Surrogate-model predictions for possibly hypothetical materials (not first-principles results).

According to ML-r2SCAN, BaMg2Zn [Fm-3m, No. 225] has a reflectivity (633 nm) of 64.7 %.
At the ML-r2SCAN level, Be5Mo2Nb2 [C2/m, No. 12] shows a reflectivity (633 nm) of 58.1 %.
At the ML-r2SCAN level, Ir4Ni2PdRh5Si4 [P3m1, No. 156] shows a reflectivity (633 nm) of 59.3 %.
According to ML-r2SCAN+rVV10, Bi6Pd5 [C2/m, No. 12] has a reflectivity (633 nm) of 69.2 %.
At the ML-r2SCAN+rVV10 level, Bi3Sn [Pmmn, No. 59] shows a reflectivity (633 nm) of 81.4 %.
At the ML-r2SCAN level, CuLaSi3 [Cmmm, No. 65] shows a reflectivity (633 nm) of 55.6 %.
At the ML-r2SCAN level, Ir2NbFe3 [Pmma] shows a reflectivity (633 nm) of 59.7 %.
According to ML-r2SCAN, In2Sr3Zn2 [C2/m, No. 12] has a reflectivity (633 nm) of 61.8 %.
At the ML-r2SCAN level, Ag11Ca4Co2Pd4 [Fmmm, No. 69] shows a reflectivity (633 nm) of 64.8 %.
At the ML-r2SCAN level, Au3Ba4Ca2Si2 [Cmmm, No. 65] shows a reflectivity (633 nm) of 47.2 %.
At the ML-r2SCAN level, NiPtScY [P4mm, No. 99] shows a reflectivity (633 nm) of 52.1 %.
At the ML-r2SCAN level, Sc12PaInCo7Ni9 [I4/m] shows a reflectivity (633 nm) of 53.7 %.
At the ML-r2SCAN level, BaPdS3Y [P3, No. 143] shows a reflectivity (633 nm) of 18.4 %.
At the ML-r2SCAN level, La4MgY [P4/mmm, No. 123] shows a reflectivity (633 nm) of 64.4 %.
According to ML-r2SCAN, Ba2PdCuTe4 [Amm2] has a reflectivity (633 nm) of 29.0 %.
At the ML-r2SCAN level, ordered Mg1.5Zn3.5Si [R-3m, No. 166] shows a reflectivity (633 nm) of 74.3 %.